Estimated by a model fitted to DFT

P63/mmc Ta2AlC(0001) on F-43m SiC(111)A was studied in ML-r2SCAN+rVV10 (remark: this method failed a lab check: work of separation), where its work of separation per unit area equals 5.3 J/m2. Within ML-r2SCAN+rVV10, V3B4 (110) (Immm) grown on CaS (100) (Fm-3m) (remark: this method failed a lab check: work of separation) is found to have a work of separation per unit area of 1.2 J/m2. Within ML-r2SCAN+rVV10, CaSnO3 (01-12) (R-3) grown on AlN (0001)A (P6_3mc) is found to have a work of separation per unit area of 2.4 J/m2. I4/m Nb5Te4(110) on Pbca ZnAs(001) was studied in ML-r2SCAN+rVV10 (remark: this method failed a lab check: work of separation), where its work of separation per unit area equals 0.6 J/m2. YPd3 (100) (Pm-3m) grown on Al4C3 (0001) (R-3m) was studied in ML-r2SCAN+rVV10 (remark: this method failed a lab check: work of separation), where its work of separation per unit area equals 2.3 J/m2. V3S (110) (I-42m) grown on KPrO2 (0001) (R-3m) was studied in ML-r2SCAN+rVV10 (remark: this method failed a lab check: work of separation), where its work of separation per unit area equals 0.5 J/m2. I41/amd Mo2N(001) on Pm-3m NbRh3(100) was studied in ML-r2SCAN+rVV10, where its work of separation per unit area equals 4.2 J/m2. Fm-3m Cu(110) on R3m CsGeI3(11-20) was studied in ML-r2SCAN+rVV10 (remark: this method failed a lab check: work of separation), where its work of separation per unit area equals 1.1 J/m2.